Sn(100)/monolayer ZrS3 / ML-r2SCAN+rVV10 with HSE06 band edges (remark: this method failed a lab check) / n-type Schottky barrier 0.11 eV
monolayer phosphorene on Ti2CCl2 / ML-r2SCAN+rVV10 with HSE06 band edges (remark: this method failed a lab check) / n-type Schottky barrier 0.81 eV
ZrSiTe/monolayer Sb2Te3 / ML-r2SCAN+rVV10 with HSE06 band edges (remark: this method failed a lab check) / n-type Schottky barrier 0.39 eV
Pd(100)/monolayer Bi2Te3 / ML-r2SCAN+rVV10 with HSE06 band edges (remark: this method failed a lab check) / n-type Schottky barrier -0.38 eV
PdTe2/monolayer SnS2 / ML-r2SCAN+rVV10 with HSE06 band edges (remark: this method failed a lab check) / n-type Schottky barrier 0.26 eV
NiSi2(110)/monolayer MoSe2 / ML-r2SCAN+rVV10 with HSE06 band edges (remark: this method failed a lab check) / n-type Schottky barrier 0.99 eV
VSe2/monolayer GeS / ML-r2SCAN+rVV10 with HSE06 band edges (remark: this method failed a lab check) / n-type Schottky barrier 1.90 eV
Sb(01-12)/monolayer HfS2 / ML-r2SCAN+rVV10 with HSE06 band edges (remark: this method failed a lab check) / n-type Schottky barrier 0.25 eV
ZrSiS/monolayer GeS / ML-r2SCAN+rVV10 with HSE06 band edges (remark: this method failed a lab check) / n-type Schottky barrier 1.60 eV
Ta(111)/monolayer HfSe2 / ML-r2SCAN+rVV10 with HSE06 band edges (remark: this method failed a lab check) / n-type Schottky barrier 0.29 eV
Re(0001)/monolayer GaS / ML-r2SCAN+rVV10 with HSE06 band edges (remark: this method failed a lab check) / n-type Schottky barrier 0.67 eV
Pd(100)/monolayer WSSe (S side down) / ML-r2SCAN+rVV10 with HSE06 band edges (remark: this method failed a lab check) / n-type Schottky barrier 0.91 eV
Co(10-10)/monolayer PdSe2 / ML-r2SCAN+rVV10 with HSE06 band edges (remark: this method failed a lab check) / n-type Schottky barrier 1.11 eV
Nb(110)/monolayer PtTe2 / ML-r2SCAN+rVV10 with HSE06 band edges (remark: this method failed a lab check) / n-type Schottky barrier 1.03 eV
Td-WTe2/monolayer ZrSe2 / ML-r2SCAN+rVV10 with HSE06 band edges (remark: this method failed a lab check) / n-type Schottky barrier 0.22 eV
HfSiS/monolayer MoSSe (S side down) / ML-r2SCAN+rVV10 with HSE06 band edges (remark: this method failed a lab check) / n-type Schottky barrier 0.48 eV
Mg(0001)/monolayer h-BN / ML-r2SCAN+rVV10 with HSE06 band edges (remark: this method failed a lab check) / n-type Schottky barrier 2.53 eV
Au(111)/monolayer PtSe2 / ML-r2SCAN+rVV10 with HSE06 band edges (remark: this method failed a lab check) / n-type Schottky barrier 0.80 eV
HfSiS/monolayer BiOBr / ML-r2SCAN+rVV10 with HSE06 band edges (remark: this method failed a lab check) / n-type Schottky barrier -0.07 eV
PtTe/monolayer SnS2 / ML-r2SCAN+rVV10 with HSE06 band edges (remark: this method failed a lab check) / n-type Schottky barrier 0.26 eV
monolayer ZrNCl on WSi2(110) / ML-r2SCAN+rVV10 with HSE06 band edges (remark: this method failed a lab check) / n-type Schottky barrier 0.14 eV
monolayer MoSe2 on NiSi2(111) / ML-r2SCAN+rVV10 with HSE06 band edges (remark: this method failed a lab check) / n-type Schottky barrier 0.70 eV
Td-MoTe2/monolayer Sb2Te3 / ML-r2SCAN+rVV10 with HSE06 band edges (remark: this method failed a lab check) / n-type Schottky barrier 0.32 eV
Cu(111)/monolayer GeS / ML-r2SCAN+rVV10 with HSE06 band edges (remark: this method failed a lab check) / n-type Schottky barrier 0.99 eV